Machine-learning estimates, not calculations

ML-estimated r2SCAN predicts that Zr substituting B and migrating via a B vacancy in charge state -2 in zinc-blende BAs has a migration barrier of 3.76 eV.
estimated r2SCAN predicts that Co in interstitial configuration, q = 0 in Al2O3 [R-3c] (corundum) has a rate-limiting migration barrier of 1.76 eV.
ML-estimated r2SCAN predicts that interstitially diffusing Co in the +1 charge state in zinc-blende AlAs has a migration barrier of 0.58 eV.
ML-HSE06 predicts that the 0 state of interstitially diffusing Cd in BN (hexagonal) has a long-range migration barrier of 0.08 eV.
surrogate r2SCAN gives interstitially diffusing Cr in the 0 charge state in bulk 2H-WSe2 a migration barrier of 1.07 eV.
estimated r2SCAN gives interstitially diffusing Mn carrying total charge +1 in SiC [P63mc] (4H) a rate-limiting migration barrier of 3.27 eV.